Properties predicted by machine learning for real and hypothetical materials (not simulated directly):

Formula & Symmetry & Case & Theory & Remark & (+/0) defect level above the top of the valence band [eV] \\
\hline
BH$_{8}$C$_{4}$N$_{3}$ & P$\bar{1}$, No. 2 & V$_{N}$ & ML-r²SCAN+rVV10 with HSE06 band edges & further charges may be stable & 1.98 \\
GeZnGaF7 & P21/c & S on F's site & ML-r²SCAN with HSE06 band edges & further charges may be stable & 1.87 \\
MgHgSn2As4 & I-4 & La on Hg's site & ML-DD-RSH-CAM & further charges may be stable & 0.48 \\
SrTaF7 & P21/m & W on Ta's site & ML-HSE & further charges may be stable & 4.52 \\
Ga$_{2}$GeMgN$_{4}$ & I$\bar{4}$2m, No. 121 & Sr$_{N}$ & ML-HSE & further charges may be stable & 2.60 \\
divanadium pentoxide (V$_{2}$O$_{5}$) & Pmmn, No. 59 & Ir$_{V}$ & ML-r²SCAN+rVV10 with HSE06 band edges & further charges may be stable & 1.59 \\
CoHf$_{2}$N$_{4}$Sr & P$\bar{1}$, No. 2 & N$_{i}$ & ML-HSE & further charges may be stable & 0.63 \\
stannic sulfide (SnS$_{2}$) & P$\bar{3}$m1, No. 164 & Nb$_{Sn}$ & ML-r²SCAN+rVV10 with HSE06 band edges & further charges may be stable & 1.24 \\
HfO$_{4}$Zr & P2/c, No. 13 & V$_{Hf}$ & ML-r²SCAN with HSE06 band edges & further charges may be stable & 1.26 \\
AsMgPSn & Cc, No. 9 & P$_{Sn}$ & ML-DD-RSH-CAM & further charges may be stable & 1.59 \\
Al$_{2}$Ba$_{3}$P$_{4}$ & C2/c, No. 15 & Al$_{i}$ & ML-r²SCAN with HSE06 band edges & further charges may be stable & 1.56 \\
zinc monoxide (ZnO) & Fm$\bar{3}$m, No. 225 & F$_{O}$ & ML-r²SCAN with HSE06 band edges & further charges may be stable & 2.62 \\